Machine-learning estimates, not calculations

Formula & Symmetry & Case & Theory & Remark & Result \\
\hline
cubic scandium oxide & Ia-3, No. 206 & tantalum on the scandium site complexed with zirconium on the scandium site & ML-estimated DFT-HSE06 & shallow levels aren't counted & transition level above valence band (+2/+1) 4.42 eV \\
anatase titanium dioxide & - & fluorine on the oxygen site complexed with indium on the titanium site & estimated DFT-HSE06 & shallow levels aren't counted & transition level above valence band (+1/0) 0.72 eV \\
hafnium silicate (HfSiO$_{4}$) & I4$_{1}$/amd, No. 141 & germanium on the hafnium site complexed with antimony on the silicon site & ML-DFT-HSE06 & shallow levels aren't counted & transition level above valence band (+1/-1) 4.38 eV \\
4H-silicon carbide & - & tin on the carbon site complexed with a vacant silicon site & estimated DFT-HSE06 & shallow levels aren't counted & transition level above valence band (+2/+1) 0.52 eV \\